Surrogate-model predictions

ML-estimated r2SCAN+rVV10 run on Ba2PbO4 (110)/NaO (10-10) junction finished: work of separation = 1.22 J/m²
ML-estimated r2SCAN+rVV10 run on P63/mmc InSe(0001) on Fm-3m GeTe(111) finished: work of separation = 0.38 J/m²
ML-estimated r2SCAN+rVV10 run on Y3Ge5 (010)/Zr3Al3C5 (0001) junction finished: work of separation = 2.02 J/m²
ML-estimated r2SCAN+rVV10 run on Y (0001) on a sinoite-structured Si2N2O (110) substrate (remark: this method failed its lab check) finished: work of separation = 2.77 J/m²
ML-estimated r2SCAN+rVV10 run on Zn (10-10)/Ni2Si (100) junction finished: work of separation = 2.98 J/m²
ML-estimated r2SCAN+rVV10 run on Be (0001)/AgCoO2 (0001) junction (remark: this method failed a lab check: work of separation) finished: work of separation = 2.44 J/m²
ML-estimated r2SCAN+rVV10 run on P213 RhSi(100) on Pm-3m SmRh(110) finished: work of separation = 3.04 J/m²
ML-estimated r2SCAN+rVV10 run on SrGa4 (112)/LaCuO3 (01-12) junction finished: work of separation = 3.48 J/m²